Estimates, from a fitted model

# ML-estimated fundamental band gap [electron volts]; ML-estimated bulk modulus B [GPa]; ML-estimated volume per atom [Å³]; ML-estimated hardness [GPa]; ML-estimated thermal conductivity [W/(m K)]
In₁.₈₈Cu₀.₁₂Se₂.₈, 1.4, 33.8, 27.9, 1.86, 1.44
Sr₀.₈Mg₀.₂B₆ (Pm3̄m, No. 221), 1.3, 162, 10.29, 29.0, 19.3
Ba₂MnO₄, 1.4, 89, 15.75, 5.5, 1.65
La₀.₆₆Y₀.₃₄H₃, 2.1, 70, 10.76, 4.98, 3.44
Ag₃AsSe₄, 0.9, 39.3, 24.7, 1.09, 0.371
Te0.96S0.04O2, 3.6, 49.8, 14.79, 3.61, 1.86
Rb3Pr4Cu2S9, 1.9, 45.9, 25.8, 2.33, 1.02
PrYSi₃Se₃S₆, 2.6, 38.1, 23.9, 2.61, 1.00
InGdCu0.94Ag0.06Se3, 1.5, 51, 23.8, 2.23, 0.83
Cd₃As₁.₂₄P₀.₇₆, 0.19, 58, 24.4, 1.78, 1.63
In₀.₉₈Pr₀.₀₂Ag₁.₇₅Sb₅.₇₅Se₁₁, 0.9, 35.1, 26.2, 1.04, 0.53
SnS1.34Se0.66, 1.8, 32.2, 23.8, 1.89, 3.58
Ca₀.₉₂Dy₀.₀₈B₆, 1.1, 163, 10.23, 25.6, 21.2
CsYS₂, 3.9, 46.1, 28.8, 2.13, 2.26
BeSnP2, 1.6, 80, 19.68, 8.1, 19.3
CuCr₀.₄Co₀.₆NO (P4/nmm, No. 129), 1.3, 114, 11.65, 5.00, 5.1